ML-r2SCAN with hybrid band edges predicts that the a-Hf$_{2}$Ta$_{2}$O$_{9}$–Ge$_{7}$Sn interface (remark: a learned potential made the glass; this method failed a lab check) has an electron injection barrier of 2.4 eV.

ML-DFT (r2SCAN) gives a (010) slab of NiIr$_{2}$Ge$_{6}$ (nickel iridium germanide) [Immm, no. 71] a surface energy of 1.0 J/m^2.

ML-hybrid DFT (HSE06) predicts that YSc$_{2}$Co$_{2}$BiSe$_{8}$ [Cm, no. 8] has an ion-clamped dielectric constant of 9.

ML-r2SCAN+rVV10 with HSE06 band edges gives the Ti$_{3}$C$_{2}$Cl$_{2}$/1L MoTe$_{2}$ junction (remark: this method failed a lab check) an E$_{c}$ − E$_{F}$ at the interface of 0.9 eV.

ML-hybrid DFT (HSE06) gives Na$_{3}$PuF$_{7}$ (sodium plutonium fluoride) [P$\bar{1}$, no. 2] an estimated band-gap energy of 3.9 eV.

ML-r2SCAN+rVV10 with HSE06 band edges gives a cubic YB$_{12}$(111)/rhombohedral LaAlO$_{3}$(0001) stack (remark: this method failed a lab check) an E$_{c}$ − E$_{F}$ at the interface of 1.3 eV.

ML-DFT (r2SCAN) gives TiTeS [Imma] an estimated band-gap energy of 0.0 eV.

ML-r2SCAN with HSE06 band edges gives V2Ga5 on SiGe(110) (remark: this method failed a lab check) an E$_{c}$ − E$_{F}$ at the interface of 0.7 eV.

an ML model of a dielectric-dependent hybrid + SOC gives a PbTi$_{0.5}$Zr$_{0.5}$O$_{3}$/KTaO$_{3}$ heterostructure, strained to CaTiO$_{3}$ (001) (remark: this method failed a lab check) a valence-band edge of PbZr$_{0.5}$Ti$_{0.5}$O$_{3}$ above that of KTaO$_{3}$ of 1.4 eV.

ML-r2SCAN+rVV10 predicts that Ta$_{2}$PdTe$_{6}$ (2L) (remark: this method failed a lab check) has a separation work of 0.35 J/m^2.

ML-DFT (r2SCAN) predicts that Be$_{27}$PoS$_{26}$ [R3m, no. 160] has an ε$_{∞}$ (r2SCAN) of 5.1.

ML-DFT (r2SCAN) predicts that a (11$\bar{2}$1)-oriented Ta$_{4}$GaSiC$_{2}$ surface [P$\bar{6}$m2, no. 187] has a vacuum work function of 4.0 eV.

ML-DFT (r2SCAN) gives the (Al_Ti + Ti_Al) defect complex in Y$_{8}$Ti$_{7}$Al$_{2}$O$_{29}$ (yttrium titanium aluminum oxide) [P$\bar{1}$, no. 2] (charge: 0) a site-exchange energy for two neighboring atoms of 0.2 eV.

ML-r2SCAN+rVV10 gives glassy La$_{0.58}$Te$_{0.42}$O$_{1.244}$N$_{0.311}$ (remark: a learned potential made the glass) a ΔE$_{form}$ of -2.4 eV/atom.

an ML model of a learned potential predicts that glassy Ga$_{7}$As$_{39}$S$_{54}$ has a specific mass of 3.2 g/cm^3.

ML-r2SCAN+D3 predicts that glassy Ge$_{13}$As$_{18}$Te$_{69}$ (remark: a learned potential made the glass) has an energy of formation per atom of 0.1 eV/atom.

ML-DFT (r2SCAN) predicts that NiRuZnGe (nickel ruthenium zinc germanide) [I4/mmm, no. 139] has a plasma frequency of 5.0 eV.

ML-hybrid DFT (HSE06) predicts that Sr$_{6}$BeRu$_{2}$O$_{12}$ (strontium beryllium ruthenium oxide) [C2/m, no. 12] has an estimated band-gap energy of 2.4 eV.

ML-r2SCAN with HSE06 band edges predicts that the point defect B$_{Si}$ in SiB$_{24}$C [P$\bar{4}$n2, no. 118] (growth conditions most conducive to defect formation) (remark: further charges may be stable) has an E$_{form}$ (E$_{F}$ at midgap) of 0.3 eV.

ML-HSE06 + SOC predicts that an In$_{0.8125}$Ga$_{0.1875}$As$_{0.1875}$P$_{0.8125}$/Ge$_{0.03125}$Si$_{0.96875}$ heterostructure, strained to InP (001) (remark: this method failed a lab check) has a valence-band edge of In$_{0.8125}$Ga$_{0.1875}$As$_{0.1875}$P$_{0.8125}$ above that of Si$_{0.96875}$Ge$_{0.03125}$ of -0.3 eV.

ML-DFT-PBEsol gives SrGe$_{7}$N$_{10}$ [Pc, no. 7] a formation energy from the elements of -0.3 eV/atom.

ML-DFT (r2SCAN) predicts that a stack with a mixed oxide of boron (50%) and tungsten (50%) between amorphous SiO$_{2}$ and amorphous HfO$_{2}$ (remark: a learned potential made the glass; this method failed a lab check; the HfO2 is largely crystalline) has a shift in threshold voltage of -0.21 V.

ML-DFT (r2SCAN) gives a (001)-oriented intermetallic Zr$_{6}$NiAu$_{2}$ surface [I4/mmm, no. 139] a surface energy of 1.5 J/m^2.

ML-r2SCAN+rVV10 predicts that Rh(111) on Pd2Si(10−11) (Fe2P structure) (remark: this method failed a lab check) has a work of interfacial separation per unit area of 3.5 J/m^2.

ML-r2SCAN with HSE06 band edges predicts that the YPt$_{3}$/6H-SiC(000$\bar{1}$) contact (remark: this method failed a lab check) has an E$_{c}$ − E$_{F}$ at the interface of 1.0 eV.

ML-hybrid DFT (HSE06) gives a (001)-oriented C$_{8}$H$_{16}$Au$_{2}$N$_{8}$Ni surface [C2/m, no. 12] (from the bulk band edges) a VBM depth below vacuum of 5.8 eV.

ML-r2SCAN+rVV10 gives the In(001)/1L SnO junction a rigid work of separation of 0.3 J/m^2.

ML-DFT (r2SCAN) gives a (011)-oriented RbTaO$_{3}$NH$_{3}$ surface [P2$_{1}$/c, no. 14] (from the bulk band edges) a VBM depth below vacuum of 5.7 eV.

ML-DFT (r2SCAN) predicts that YAl2O4F [Pbca] (at 300 K) has an isotopically pure lattice thermal conductivity of 5 W/mK.

ML-DFT (r2SCAN) predicts that amorphous SiO2/HfO2 with an oxide layer of 50% Sc and 50% Y (remark: a learned potential made the glass; this method failed a lab check; the HfO2 is largely crystalline) has a shift in threshold voltage of -0.26 V.

ML-r2SCAN+U and HSE06 gives Ag$_{3}$RhF$_{6}$ (silver rhodium fluoride) [Fmmm, no. 69] an ion-clamped dielectric constant of 3.1.

ML-DFT (r2SCAN) gives intermetallic WCo$_{2}$Ni$_{3}$ [P4/mmm, no. 123] an estimated band-gap energy of 0.0 eV.